Estimates, from a fitted model

Columns: ML-estimated bulk modulus K [GPa]; ML-estimated thermal conductivity [W/(m K)]
Co3Sn3C2F26: 19 1.58
RhBi4S8: 42 0.93
YNbScTi: 70 13.1
ordered Ba0.75Ca1.25S3 (space group Pmc21, no. 26): 45 1.36
scandium dioxide (ScO2) (space group P6/mmm, no. 191): 200 9.8
PdI2F12: 16 0.99
Sb2SeI: 29 0.78
AsHfS: 120 3.95
Ca2GaCu: 39 34.6
Mg2Sb2O7: 170 4.73
Ti1.02S1.7Se0.3: 47 3.42
Ga6Co5Ir3: 190 9.9
LiFeCr4S8: 77 2.63
Rb0.8Cs0.2MnF3: 62 1.95
Ti21Se2S12: 130 4.85
AgRuCl5: 18 0.86
ZnV1.8Cr0.2O6: 75 2.78
BaRh2O4: 120 4.47
Er2CaSe4: 59 1.87
copper(II) iodide (CuI2) (space group C2/m, no. 12): 17 1.44
Fe2Zn2O7: 140 4.26
As3Si4: 54 8.8
Ga3Bi14 (space group Fddd, no. 70): 41 9.4
CrCo2SeCl5: 23 1.59
Dy3Ti2: 52 3.86
GeBr3: 9 1.07
Lu2Zr2O7: 170 1.83
Sr2TeO5: 110 1.87
Eu0.95Mg0.05Te: 40 1.86
BO3: 15 6.8
K2PdS2 (space group Immm, no. 71): 40 2.21
Rb4Si24: 80 12.5